Predictions of a model fitted to DFT for materials that may not exist (not first-principles results).

[ML-r2SCAN+rVV10] K2Y2SeS3 in No. 156: effective mass of holes = 0.9 mₑ
[ML-r2SCAN] SrCeGe2O7 in No. 5, Ce and Sr on each other's sites, charge: 0: energy required to interchange two atoms on nearby lattice sites = 0.8 eV
[ML-HSE06 with spin–orbit coupling] ZnTe0.5625S0.4375–In0.125Ga0.875As0.75Sb0.25 heterointerface, (001) orientation, at the in-plane lattice constant of GaAs (remark: this method failed a lab check): CBO (In0.125Ga0.875As0.75Sb0.25 relative to ZnS0.4375Te0.5625) = -0.5 eV
[ML-r2SCAN+rVV10] Tl3BiPu2S6 in No. 12: isotope-pure κ_ph at T = 300 K, averaged over directions (BTE, r2SCAN) = 1.1 W/m·K
[ML-r2SCAN, over all directions] KPbOF in F-43m: electron band mass = 0.8 mₑ
[ML-r2SCAN] SrCu3Au2 in No. 82: ħω_p = 4.3 eV
[ML-r2SCAN] Li5Ti7S16 in No. 58: predicted band gap = 0.0 eV
[ML-r2SCAN] Al4SiS4 in No. 205, neutral S-site vacancy (V_S), sulfur chemical potential at its upper limit: E_form = 3.8 eV
[ML-r2SCAN+U, with HSE06's ε∞] Dy5Mo2O12 in No. 5: low-frequency dielectric constant = 16
[ML-r2SCAN] crystalline Ta3V–amorphous ZrO2 interface, with 7 O/nm² at the interface (remark: a learned potential made the glass; this method failed a lab check): effective metal work function = 3.9 eV
[an ML model of a dielectric-dependent hybrid with spin–orbit coupling] β-Al1.25In0.25Ga0.5O3–β-Al1.25In0.5Lu0.25O3 heterointerface, (010) orientation, at the in-plane lattice constant of β-Al0.75In0.5Ga0.75O3 (remark: this method failed a lab check): CBO (β-Al1.25In0.5Lu0.25O3 relative to β-Al1.25In0.25Ga0.5O3) = 0.0 eV
[ML-r2SCAN+rVV10] InCl2 (indium(II) chloride) in No. 52 (remark: without LO-TO splitting): maximum zone-center phonon frequency (no LO-TO splitting) = 324 1/cm